Learned estimates of DFT results for real and hypothetical materials (not calculations).

- amorphous Zr86Hf9Ba5 oxide: ML-r²SCAN (remark: a learned potential made the glass) dielectric constant κ (static) 22.8
- (101)-oriented Bi2S2Se surface (#139), from the bulk band edges: ML-HSE ionization potential (IP) 5.54 eV
- Cs2O(0001) [R-3m] grown on HfO2(111) [Fm-3m]: ML-r2SCAN+rVV10 with HSE06 band edges valence band offset E_v(film) − E_v(substrate) 4.70 eV
- KRbAu2O4 (R3), Ba on O's site: ML-HSE (remark: further charges may be stable) transition level ε(0/1-) measured from the VBM 2.36 eV
- Cs2Th3Se6 (#12): ML-GGA-PBEsol resistivity ρ at 300 K 173 μΩ·cm
- Cs2BaGeO4 (C2/m): ML-LDA estimated E_g 3.50 eV
- ScSb/AlGaAs2(001) stack: ML-r²SCAN interfacial energy 0.36 J/m^2
- Ni7Se4 (#18): ML-r²SCAN resistivity ρ at 300 K 63 μΩ·cm
- NaH(100) [Fm-3m] grown on Cs2P3(111) [Fmmm], fit 2: ML-r2SCAN+rVV10 with HSE06 band edges valence band offset E_v(film) − E_v(substrate) -1.84 eV
- Hf6PdGa2 (#189): ML-r²SCAN enthalpy of formation -0.45 eV/atom
- a-Al0.78Zr0.11Ba0.11O1.5: ML-r²SCAN (remark: a learned potential made the glass) dielectric constant κ (static) 10.4
- AgAlS2 (#33), Sr_Ag center: ML-r2SCAN with HSE06 band edges (remark: further charges may be stable) transition level ε(1+/0) measured from the VBM 3.17 eV